Estimated by a model fitted to DFT

| compound | method | remark | work of separation (WoS) [J/m²] |
|---|---|---|---|
| monoclinic InTaO4(010) grown on β-TeO3(01-12) | surrogate r²SCAN+rVV10 | - | 1.86 |
| zircon-type GdVO4(100) grown on cubic PbTe(110) | surrogate r²SCAN+rVV10 | - | 0.64 |
| tetragonal TiH2(101) grown on cubic TmAu(110) | surrogate r²SCAN+rVV10 | - | 1.94 |
| tetragonal Nb5Si3(110) grown on hexagonal LiPd(10-10) | surrogate r²SCAN+rVV10 | - | 3.5 |
| trigonal TiS2(0001) grown on rhombohedral BaGeF6(11-20) | surrogate r²SCAN+rVV10 | - | 0.23 |
| bcc Nb(100) grown on cubic CsCl(110) | surrogate r²SCAN+rVV10 | this method failed a lab check: work of separation | 0.63 |
| Fm-3m HfC(100) on R-3m PdCoO2(01-12) | surrogate r²SCAN+rVV10 | - | 1.64 |
| cubic Ca3SnO(100) grown on cubic PbTe(110) | surrogate r²SCAN+rVV10 | - | 0.75 |